# Approximate values from a learned model for known or invented materials (not simulated directly)

Task: estimate the ML-r2SCAN result for GaZr5Te8 (space group C2/m).
Answer: states at Fermi level with spin-orbit coupling 0.49 per eV per atom

Task: estimate the ML-r2SCAN result for SrZnPH (space group R-3m, no. 166).
Answer: hole mass (in the ab plane) 0.4 m_e

Task: estimate the ML-r2SCAN result for Mg29Sc4Nb2Sn4Ru (space group C2).
Answer: density 3.1 g/cm³

Task: estimate the ML-r²SCAN+rVV10 shifted to the HSE06 gap result for La2Lu5Sc3Se15 (space group Pmmn, no. 59).
Answer: refractive index at 589 nm (along c) 3.0

Task: estimate the ML-r²SCAN+rVV10 shifted to the HSE06 gap result for Pb2S5 (space group C2, no. 5).
Answer: onset of direct absorption at 10 per μm 2.2 eV

Q: What does ML-r²SCAN shifted to the HSE06 gap give for CsAg2Zn2F7 (space group I4/mmm, no. 139)?
A: The birefringence at long wavelengths is 0.004.

Task: estimate the ML-r2SCAN result for Hg(OH)Cl (space group P212121) (at 300 K).
Answer: four phonon percent of heat carrying phonons scattering 21

Task: estimate the ML-r2SCAN result for ZrHfSe (space group P4/nmm).
Answer: interband ε2 (5 eV) 10

Task: estimate the ML-r²SCAN+U result for Li2TaVO6 (space group P-1, no. 2) (300 K).
Answer: frequency below which heat is carried (50%) 58 cm-1

Q: What does ML-r2SCAN give for TaW2Zn (space group Fm-3m)?
A: The reflectance (dip in reflectance) is 49 %.

Task: estimate the ML-r2SCAN result for SrAsCo2 (space group Cmcm, no. 63).
Answer: interband ε2 (1.5 eV) 18

Task: estimate the ML-r2SCAN result for Ti4InAs7 (space group Cmmm).
Answer: cohesive energy 4.1 eV/atom